Estimated by a model fitted to DFT

Within ML-estimated HSE06, the In_Al-Sc_Al complex in rhombohedral LaAlO3 (R-3c) is found to have a binding energy of the complex formed via In_Al(0) + Sc_Al(0) → In_Al–Sc_Al(0) of 0.01 eV. A single Nb atom replacing Ga adjacent to the Re_Ga substitutional defect in zinc-blende GaAs was studied in estimated HSE06, where its energy released by the reaction Nb_Ga(+1) + Re_Ga(+1) → Nb_Ga–Re_Ga(+2) equals 0.1 eV.